ML-HSE06+SOC predicts that InGaAs (In fraction 0.875)/InAlAs (In fraction 0.25), (001) orientation, at the in-plane lattice constant of AlP0.25Sb0.75 (remark: this method failed a lab check) has a barrier height for electrons going from In0.875Ga0.125As to In0.25Al0.75As of 0.97 eV.
ML-HSE06+SOC predicts that InAs/InGaAs (In fraction 0.125), (110) orientation, at the in-plane lattice constant of InP (remark: this method failed a lab check) has a barrier height for electrons going from InAs to In0.125Ga0.875As of 0.06 eV.
ML-HSE06+SOC predicts that GaAs/Al0.75Ga0.25As on Ge(110) (remark: this method failed a lab check) has a barrier height for electrons going from GaAs to Al0.75Ga0.25As of 0.21 eV.
ML-HSE06+SOC gives Mg0.3125Zn0.6875O/Cd0.0625Zn0.9375O on GaN(0001) (remark: this method failed a lab check) a barrier height for electrons going from Mg0.3125Zn0.6875O to Cd0.0625Zn0.9375O of -0.61 eV.
ML-HSE06+SOC gives Hg0.4375Cd0.5625Se0.8125Te0.1875/In0.75Al0.25As0.75Sb0.25, (001) orientation, at the in-plane lattice constant of In0.5625Al0.0625Ga0.375As (remark: this method failed a lab check) a barrier height for electrons going from Hg0.4375Cd0.5625Se0.8125Te0.1875 to In0.75Al0.25As0.75Sb0.25 of 0.60 eV.
ML-HSE06+SOC predicts that MgS/In0.375Al0.625P0.75Sb0.25 on GaAs(001) (remark: this method failed a lab check) has a barrier height for electrons going from MgS to In0.375Al0.625P0.75Sb0.25 of -0.36 eV.
ML-HSE06+SOC predicts that Zn0.25Cd0.5Mg0.25Se/Cd0.1875Mg0.8125S on InP(110) (remark: this method failed a lab check) has a barrier height for electrons going from Zn0.25Cd0.5Mg0.25Se to Cd0.1875Mg0.8125S of 0.52 eV.
ML-HSE06+SOC gives GaSb/Cd0.25Mg0.75Se on In0.75Al0.25As(110) (remark: this method failed a lab check) a barrier height for electrons going from GaSb to Cd0.25Mg0.75Se of -0.15 eV.
ML-HSE06+SOC predicts that GaAsSb (Sb fraction 0.4375)/In0.125Al0.8125Ga0.0625As0.4375Sb0.5625, (001) orientation, at the in-plane lattice constant of InP (remark: this method failed a lab check) has a barrier height for electrons going from GaAs0.5625Sb0.4375 to In0.125Al0.8125Ga0.0625As0.4375Sb0.5625 of 0.51 eV.
ML-HSE06+SOC predicts that Hg0.625Mg0.375Se0.125Te0.875/CdSTe (Te fraction 0.875), (110) orientation, at the in-plane lattice constant of CdTe (remark: this method failed a lab check) has a barrier height for electrons going from Hg0.625Mg0.375Se0.125Te0.875 to CdS0.125Te0.875 of 0.35 eV.
ML-HSE06+SOC predicts that In0.3125Al0.6875As0.6875Sb0.3125/AlGaSb (Al fraction 0.25), (001) orientation, at the in-plane lattice constant of AlSb (remark: this method failed a lab check) has a barrier height for electrons going from In0.3125Al0.6875As0.6875Sb0.3125 to Al0.25Ga0.75Sb of 0.18 eV.
ML-HSE06+SOC predicts that InGaAs (In fraction 0.5)/Hg0.1875Cd0.8125S0.375Se0.625, (110) orientation, at the in-plane lattice constant of GaSb (remark: this method failed a lab check) has a barrier height for electrons going from In0.5Ga0.5As to Hg0.1875Cd0.8125S0.375Se0.625 of 0.19 eV.